{"formula": "Cu1 Nd2 Rh1", "sg": "P21/m", "xc": "ML-r2SCAN meta-GGA", "ρ [g/cm^3]": 8.1}